# ML estimates

| Crystal | Symmetry | Method | Remark | Highest optical phonon frequency at Γ [1/cm] |
|---|---|---|---|---|
| GeS8Ta4 | F-43m | ML-DFT-r2SCAN | without LO-TO splitting | 395 |
| AsPS3 | Ima2 | ML-r2SCAN+rVV10 | without LO-TO splitting | 595 |
| NaO9Rh2RuSm2 | Pmn21 | ML-DFT-r2SCAN | without LO-TO splitting | 693 |
| KPRb2 | P63/mmc | ML-r2SCAN+rVV10 | without LO-TO splitting | 169 |
| LaPtSi | P213 | ML-DFT-r2SCAN | without LO-TO splitting | 373 |
| Ca4Zr3GeO12 | Pm-3m | ML-PBE0 | without LO-TO splitting | 821 |
| O8Sn3Zr | P4/nmm | ML-r2SCANh | without LO-TO splitting | 784 |
| Sr2ZrGeO6 | P2/c | ML-DFT-r2SCAN | without LO-TO splitting | 818 |